Estimated by a model fitted to DFT

Task: estimate the surrogate HSE06 result for B on Zn's site next to W on In's site in InGaZnO4 (P2/m) (an ordered alloy).
Answer: E_B (neutral) -0.14 eV

Task: estimate the ML-estimated HSE06 result for Fe on Ge's site next to Ga on Si's site in SiGe, ordered as zinc blende (the real alloy is random).
Answer: binding energy when E_F lies at mid-gap 0.2 eV

Task: estimate the ML-HSE06 result for a single Ga interstitial and a single O atom replacing P on neighbouring sites in zinc-blende GaP.
Answer: binding energy of the neutral pair 2.78 eV

Task: estimate the estimated HSE06 result for a Na_Be substitution beside B substituting for Be in wurtzite BeO (P63mc).
Answer: binding energy (positive if they attract) (B_Be(-3) + Na_Be(-1) → B_Be–Na_Be(-4)) -1.07 eV